# Estimates from a network trained on simulations for possibly hypothetical materials (not calculations)

1. interface of InGaAs (43.75% In) with In0.3125Ga0.6875As0.125P0.875 on a (001) GaAs substrate: ML-HSE06 + SOC (remark: this method failed a lab check) hole barrier from the first layer into the second 0.5 eV
2. interface of In0.75Al0.1875Ga0.0625As with Zn0.5Cd0.5Se0.5625Te0.4375 on a (001) InP substrate: ML-HSE06 + SOC (remark: this method failed a lab check) hole barrier from the first layer into the second 0.2 eV
3. In0.0625Al0.4375Ga0.5N/In0.1875Al0.8125N on In0.25Ga0.75N(10−10): ML-HSE06 + SOC (remark: this method failed a lab check) hole barrier from the first layer into the second 0.1 eV
4. interface of ZnSeTe (31.25% Te) with Ge on a (001) AlP0.8125Sb0.1875 substrate: ML-HSE06 + SOC (remark: this method failed a lab check) hole barrier from the first layer into the second -1.0 eV
5. interface of CdSe with ZnMgTe (31.25% Zn) on a (001) Zn0.5Cd0.5Te substrate: ML-HSE06 + SOC (remark: this method failed a lab check) hole barrier from the first layer into the second -0.2 eV
6. interface of ZnSe with Al0.375Ga0.625As0.9375Sb0.0625 on a (110) GaAs substrate: ML-HSE06 + SOC (remark: this method failed a lab check) hole barrier from the first layer into the second -0.9 eV
7. interface of Al0.125Ga0.875As0.625Sb0.375 with In0.75Al0.25As0.25P0.75 on a (001) InAs0.625P0.375 substrate: ML-HSE06 + SOC (remark: this method failed a lab check) hole barrier from the first layer into the second 0.7 eV
8. InAs/Hg0.4375Zn0.5625S on GaAs(110): ML-HSE06 + SOC (remark: this method failed a lab check) hole barrier from the first layer into the second 1.4 eV
9. interface of In0.3125Ga0.6875As0.125Sb0.875 with InAlP (75% In) on a (001) ZnTe substrate: ML-HSE06 + SOC (remark: this method failed a lab check) hole barrier from the first layer into the second 1.0 eV
10. Si0.34375Ge0.65625/Si on GaAs(001): ML-HSE06 + SOC (remark: this method failed a lab check) hole barrier from the first layer into the second 0.4 eV
11. interface of In0.25Ga0.75As0.4375P0.5625 with Al0.5625Ga0.4375As0.6875P0.3125 on a (001) GaAs substrate: ML-HSE06 + SOC (remark: this method failed a lab check) hole barrier from the first layer into the second 0.2 eV
12. interface of Al0.875Ga0.125As0.625P0.375 with GaAs on a (001) GaAs substrate: ML-HSE06 + SOC (remark: this method failed a lab check) hole barrier from the first layer into the second -0.6 eV
13. interface of GaP with InAs on a (001) InP substrate: ML-HSE06 + SOC (remark: this method failed a lab check) hole barrier from the first layer into the second -0.2 eV
14. interface of InAsP (43.75% P) with In0.4375Al0.5625As0.875Sb0.125 on a (001) GaSb substrate: ML-HSE06 + SOC (remark: this method failed a lab check) hole barrier from the first layer into the second -0.1 eV
15. interface of GaAsSb (37.5% Sb) with InAsSb (31.25% Sb) on a (001) ZnTe substrate: ML-HSE06 + SOC (remark: this method failed a lab check) hole barrier from the first layer into the second 0.0 eV
16. In0.75Ga0.25As/MgSe0.8125Te0.1875 on InP(001): ML-HSE06 + SOC (remark: this method failed a lab check) hole barrier from the first layer into the second 1.3 eV